Machine-learning estimates, not calculations

With estimated HSE06, we obtain for the Sc_Al-V_Al pair in rhombohedral perovskite LaAlO3 a binding energy (positive if they attract) (Fermi level at the conduction band's bottom) of 0.08 eV.